Neural-network predictions for materials that may not exist (not first-principles results):

We ran ML-r2SCAN+rVV10 on a (001)-oriented surface of orthorhombic RbHfAsS [No. 59] and found that its work function φ is 1.72 eV. When the (112) surface of Ba5Pt2Ga2O5 [I4/mmm] is calculated with ML-DFT (PBEsol), the work function φ is 1.98 eV. We ran ML-r2SCAN meta-GGA on a (116)-oriented surface of tetragonal CaPd4Cr [No. 139] and found that its work function φ is 3.89 eV. When a (10-12)-oriented surface of hexagonal Cu5Ge [No. 189] is calculated with ML-r2SCAN meta-GGA, the work function φ is 4.61 eV. When a (71-1)-oriented surface of monoclinic TiZr4O [No. 15] is calculated with ML-r2SCAN meta-GGA, the work function φ is 3.35 eV. When a (100)-oriented surface of tetragonal Al5Pb2Te2 [No. 83] is calculated with ML-r2SCAN meta-GGA, the work function φ is 4.12 eV. We ran ML-r2SCAN meta-GGA on a (11-22)-oriented surface of hexagonal Sc5Si3 [No. 193] and found that its work function φ is 3.51 eV. We ran ML-r2SCAN meta-GGA on a (001)-oriented surface of orthorhombic La4Ir3Ge [No. 25] and found that its work function φ is 2.39 eV. We ran ML-DFT (PBEsol) on a (0001)-oriented surface of hexagonal Zr2NS [No. 194] and found that its work function φ is 5.02 eV. When a (001)-oriented surface of orthorhombic Li3Sr3Au4N4 [No. 71] is calculated with ML-r2SCAN meta-GGA, the work function φ is 2.92 eV. We ran ML-RPBE on a (101)-oriented surface of orthorhombic CdIn [No. 62] and found that its work function φ is 3.75 eV. We ran ML-r2SCAN+rVV10 on a (211)-oriented surface of orthorhombic Ac2YGe4Sb2 [No. 38] and found that its work function φ is 3.74 eV. We ran ML-r2SCAN meta-GGA on a (20-1)-oriented surface of monoclinic LaTa2O6 [No. 12] and found that its work function φ is 3.41 eV. When a (111)-oriented surface of cubic Sc6Ba2O [No. 225] is calculated with ML-r2SCAN+rVV10, the work function φ is 3.06 eV. We ran ML-r2SCAN meta-GGA on the (103) surface of BaMg5Cu2Pd4Pt [Immm] and found that its work function φ is 3.43 eV. When the (100) surface of LiCu2Ag [I4/mmm] is calculated with ML-DFT (PBEsol), the work function φ is 3.87 eV.